{"formula": "orthorhombic Ca₂BiTaO₆", "sg": "Cmc2₁", "xc": "ML-r2SCAN", "phonon free energy F_ph(1000 K) [meV/atom]": -274}
{"formula": "orthorhombic GdSnTeSe", "sg": "Cmm2", "xc": "ML-r²SCAN+rVV10", "phonon free energy F_ph(1000 K) [meV/atom]": -525}
{"formula": "TlV4Ge4S14", "sg": "F-43m", "xc": "ML-r2SCAN", "phonon free energy F_ph(1000 K) [meV/atom]": -322}
{"formula": "trigonal BPtSbO₆", "sg": "P3̄1c", "xc": "ML-r²SCAN+U", "phonon free energy F_ph(1000 K) [meV/atom]": -130}
{"formula": "Sr2GeO4", "sg": "P-1", "xc": "ML-r2SCAN", "phonon free energy F_ph(1000 K) [meV/atom]": -269}
{"formula": "triclinic Zn₂(VO₄)(OH)", "sg": "P1̄", "xc": "ML-r2SCAN", "phonon free energy F_ph(1000 K) [meV/atom]": -184}
{"formula": "triclinic Ba₂ZnAsP", "sg": "P1̄", "xc": "ML-r²SCAN+rVV10", "phonon free energy F_ph(1000 K) [meV/atom]": -477}
{"formula": "Mg2Mn5ZnB2", "sg": "P4/mbm", "xc": "ML-r2SCAN", "phonon free energy F_ph(1000 K) [meV/atom]": -285}
{"formula": "orthorhombic Ca₅HfSn₂O₁₁", "sg": "P2₁2₁2₁", "xc": "ML-r2SCAN", "phonon free energy F_ph(1000 K) [meV/atom]": -234}
{"formula": "tetragonal MgHfN", "sg": "P4/nmm", "xc": "ML-r2SCAN", "phonon free energy F_ph(1000 K) [meV/atom]": -266}
{"formula": "monoclinic Co(SO₄)₂", "sg": "C2/m", "xc": "ML-r²SCAN+U+rVV10", "phonon free energy F_ph(1000 K) [meV/atom]": -147}
{"formula": "triclinic AuSO₃", "sg": "P1̄", "xc": "ML-r²SCAN+rVV10", "phonon free energy F_ph(1000 K) [meV/atom]": -224}
{"formula": "cubic Ge₂ZrIn", "sg": "Fm3̄m", "xc": "ML-r2SCAN", "phonon free energy F_ph(1000 K) [meV/atom]": -450}
{"formula": "monoclinic ordered Ba₀.₅Ca₀.₅F₂", "sg": "Cm", "xc": "ML-r2SCAN", "phonon free energy F_ph(1000 K) [meV/atom]": -340}
{"formula": "orthorhombic TiGa₂S₃", "sg": "Ibca", "xc": "ML-r2SCAN", "phonon free energy F_ph(1000 K) [meV/atom]": -394}
{"formula": "cubic CsGe", "sg": "P4̄3n", "xc": "ML-r2SCAN", "phonon free energy F_ph(1000 K) [meV/atom]": -597}
{"formula": "NaBiSe2", "sg": "C2/c", "xc": "ML-r²SCAN+rVV10", "phonon free energy F_ph(1000 K) [meV/atom]": -514}
{"formula": "Ca3InSb3", "sg": "Pnma", "xc": "ML-r2SCAN", "phonon free energy F_ph(1000 K) [meV/atom]": -475}
{"formula": "trigonal NiY₆Si₃B₆O₂₄F₂", "sg": "P3m1", "xc": "ML-r2SCAN", "phonon free energy F_ph(1000 K) [meV/atom]": -126}
{"formula": "hexagonal KFe(HPO₃)₂", "sg": "P6₃mc", "xc": "ML-r²SCAN+U", "phonon free energy F_ph(1000 K) [meV/atom]": -134}
{"formula": "orthorhombic ScCuO₃", "sg": "Pnma", "xc": "ML-r2SCAN", "phonon free energy F_ph(1000 K) [meV/atom]": -191}
{"formula": "monoclinic Ba₂SnBiAs", "sg": "P2₁/m", "xc": "ML-r²SCAN+rVV10", "phonon free energy F_ph(1000 K) [meV/atom]": -574}
{"formula": "rhombohedral RbErS₂", "sg": "R3̄m", "xc": "ML-r²SCAN+rVV10", "phonon free energy F_ph(1000 K) [meV/atom]": -414}
{"formula": "Zn3WN4", "sg": "Pmn21", "xc": "ML-r2SCAN", "phonon free energy F_ph(1000 K) [meV/atom]": -223}
{"formula": "rhombohedral Sr₄Bi₂SbAsS₁₀", "sg": "R3̄", "xc": "ML-r²SCAN+rVV10", "phonon free energy F_ph(1000 K) [meV/atom]": -423}
{"formula": "rhombohedral Au(BrO₃)₃", "sg": "R3̄", "xc": "ML-r²SCAN+rVV10", "phonon free energy F_ph(1000 K) [meV/atom]": -247}
{"formula": "monoclinic Ca₂Hf₃O₈", "sg": "C2/m", "xc": "ML-r2SCAN", "phonon free energy F_ph(1000 K) [meV/atom]": -228}
{"formula": "triclinic Sr₆Zn₃Sn₂HgS₁₂", "sg": "P1̄", "xc": "ML-r²SCAN+rVV10", "phonon free energy F_ph(1000 K) [meV/atom]": -416}
{"formula": "orthorhombic KMn₂HTe₂", "sg": "Pmmn", "xc": "ML-r2SCAN", "phonon free energy F_ph(1000 K) [meV/atom]": -408}
{"formula": "CuInGeSe4", "sg": "I-4", "xc": "ML-r2SCAN", "phonon free energy F_ph(1000 K) [meV/atom]": -444}
{"formula": "orthorhombic Sc₃N₂Ag₃", "sg": "Cmcm", "xc": "ML-r2SCAN", "phonon free energy F_ph(1000 K) [meV/atom]": -340}
{"formula": "Zn2HfO4", "sg": "Imma", "xc": "ML-r2SCAN", "phonon free energy F_ph(1000 K) [meV/atom]": -247}